Estimated by a model fitted to DFT

## I4/mmm TiAl3(001) on Pnnm RuP2(101)
ML-predicted r²SCAN+rVV10 results
remark: this method failed a lab check: work of separation
W_sep: 3.8 J/m2